Surrogate-model predictions

HoHg(100) (Pm$\bar{3}$m) with a Ti(0001) (P6$_{3}$/mmc) overlayer
functional: ML-predicted r²SCAN+rVV10
work of separation: 3.17 J/m²

CaGeN$_{2}$(101) (I$\bar{4}$2d) with a W(110) (Im$\bar{3}$m) overlayer
functional: ML-predicted r²SCAN+rVV10
remark: this method failed a lab check: work of separation
work of separation: 2.33 J/m²

P-31m Ta2N(0001) on I4/mmm TiAl3(001)
functional: ML-predicted r²SCAN+rVV10
work of separation: 4.85 J/m²

TiIr$_{3}$(100) (Pm$\bar{3}$m) with a HfB$_{12}$(111) (Fm$\bar{3}$m) overlayer
functional: ML-predicted r²SCAN+rVV10
work of separation: 6.09 J/m²

Cu(111)/LiTaO$_{3}$(11$\bar{2}$0)
functional: ML-predicted r²SCAN+rVV10
remark: this method failed a lab check: a work of adhesion's change between two substrates
work of separation: 0.88 J/m²

YAg(110) (Pm$\bar{3}$m) with a Mo$_{3}$Ge(110) (Pm$\bar{3}$n) overlayer
functional: ML-predicted r²SCAN+rVV10
work of separation: 3.2 J/m²

MgAl$_{2}$O$_{4}$(100) (Fd$\bar{3}$m) with a Ti$_{3}$AlN(100) (Pm$\bar{3}$m) overlayer
functional: ML-predicted r²SCAN+rVV10
remark: this method failed a lab check: work of separation
work of separation: 2.45 J/m²

TiO$_{2}$(101) (I4$_{1}$/amd) with a Hf$_{5}$Te$_{4}$(100) (I4/m) overlayer
functional: ML-predicted r²SCAN+rVV10
remark: this method failed a lab check: work of separation
work of separation: 1.05 J/m²